At the ML-DFT (r2SCAN) level, orthorhombic Ba2 Ca1 O3 (Fddd, orthorhombic) shows an atomic volume of 18.7 A^3/atom.